compound	symmetry	system	theory	result
Ca1 Ge2 Ru2	I4/mmm, no. 139	neutral germanium vacancy defect (Vac_Ge), Ge-rich	ML-DFT-r2SCAN	ΔEf 4.06 eV
Sr5GeO4Cl6	C2/c	-	ML-DFT-r2SCAN	bulk elastic modulus 45.7 GPa
Ir1 Y4(301) slab	I4/m, no. 87	-	ML-RPBE	E_ads(H) from RPBE -0.87 eV
amorphous Al85Mg15 oxide	-	-	an ML model of a learned potential	dens. 2.90 g/cc